Rough figures, taken from calculations and perturbed at random.

Question: For Mo0.5W0.5S2 on ZrS2 (remark: this method failed a lab check: barrier for holes), what is the VBO (bottom layer − the top layer) in approximate r²SCAN+rVV10 with HSE06 band edges? Answer: about -0.74 eV.
Approximate r²SCAN+rVV10 with HSE06 band edges | a bilayer with HfSe2 on top of BiTeI (remark: this method failed a lab check: barrier for holes) | VBO (bottom layer − the top layer) | about -0.22 eV
The VBO (bottom layer − the top layer) for ZrNBr on MoSi2N4 (remark: this method failed a lab check: barrier for holes), according to approximate r²SCAN+rVV10 with HSE06 band edges, is about 0.96 eV.
Within approximate r²SCAN+rVV10 with HSE06 band edges, the VBO (bottom layer − the top layer) for BN on WSTe (remark: this method failed a lab check: barrier for holes) comes to 2.13 eV.
At the approximate r²SCAN+rVV10 with HSE06 band edges level, the VBO (bottom layer − the top layer) for a bilayer with GaS on top of WTe2 (remark: this method failed a lab check: barrier for holes) is 2.2 eV.
For the VBO (bottom layer − the top layer) for a bilayer with SnSe2 on top of HfSSe (remark: this method failed a lab check: barrier for holes), the approximate r²SCAN+rVV10 with HSE06 band edges value is about 0.4 eV.
Going by approximate r²SCAN+rVV10 with HSE06 band edges, the VBO (bottom layer − the top layer) for a bilayer with TiNBr on top of GaTe (remark: unreliable, as it has next to no gap; this method failed a lab check: barrier for holes) should be 1.0 eV.
With exchange and correlation described by approximate r²SCAN+rVV10 with HSE06 band edges, the VBO (bottom layer − the top layer) for a bilayer with Cu2WS4 on top of Bi2Se3 (remark: this method failed a lab check: barrier for holes) is about -0.12 eV.
Estimated VBO (bottom layer − the top layer) for a bilayer with BiOCl on top of WTe2 (remark: unreliable, as it has next to no gap; this method failed a lab check: barrier for holes) (approximate r²SCAN+rVV10 with HSE06 band edges): about 3.45 eV.
System: WSTe on PdS2 (remark: this method failed a lab check: barrier for holes); functional: approximate r²SCAN+rVV10 with HSE06 band edges; VBO (bottom layer − the top layer): -1.17 eV.
The predicted VBO (bottom layer − the top layer) for Mo0.25W0.75S2 on MoSeS (remark: this method failed a lab check: barrier for holes), using approximate r²SCAN+rVV10 with HSE06 band edges, is about -0.29 eV.
If you need the VBO (bottom layer − the top layer) for a bilayer with Mg(OH)2 on top of PbFI (remark: this method failed a lab check: barrier for holes), approximate r²SCAN+rVV10 with HSE06 band edges gives about -1.66 eV.
